Machine-learning estimates, not calculations

polar orthorhombic HfO₂, iodine interstitial migration, charge state +1 / estimated DFT (r2SCAN) / migration barrier: 1.09 eV
wurtzite AlN (P63mc), As on N's site next to In on Al's site / estimated hybrid DFT (HSE06) / binding energy (positive if they attract) (As_N(+2) + In_Al(0) → As_N–In_Al(+2)): 0.23 eV
wurtzite GaN (P63mc), Sb on Ga's site next to interstitial F / ML-estimated hybrid DFT (HSE06) / binding energy (positive if they attract) (Sb_Ga(+2) + F_i(-1) → Sb_Ga–F_i(+1)): 1.06 eV
bixbyite In₂O₃, hydrogen-molybdenum pair (Hᵢ–Mo_In) / ML-hybrid DFT (HSE06) (remark: shallow levels aren't counted) / transition level above valence band (+3/+2): 1.98 eV